Machine-learning estimates, not calculations

palladium(111) deposited on titanium disilicide (001) (C54 type); estimated r2SCAN+rVV10 (remark: this method has passed no lab check, and failed one on pairs that react); work of separation: 4.27 J m⁻²
Pa-3 PdAs2(110) on I4/mmm Pr2O2Te(103); estimated r2SCAN+rVV10 (remark: this method failed a lab check: work of separation); work of separation: 0.88 J m⁻²
hexagonal holmium(0001)/orthorhombic distrontium germanide (100); estimated r2SCAN+rVV10 (remark: this method failed a lab check: work of separation); work of separation: 1.38 J m⁻²
fcc platinum(111)/hexagonal molybdenum diselenide (0001); estimated r2SCAN+rVV10 (remark: this method failed a lab check: work of separation); work of separation: 1.25 J m⁻²